compound  functional  remark  electron barrier [eV]
LaZn(110)/CsPbF3(100)  ML-r²SCAN+rVV10 with HSE06 band edges  this method failed a lab check  0.71